* BaF4HfO (space group R3, no. 146): ML-GW (G0W0 from r2SCAN) estimated band gap including spin-orbit coupling 8.75 eV
* K16Na4CeH18Cl6 (space group Pc): ML-DFT-HSE06 estimated band gap including spin-orbit coupling 2.92 eV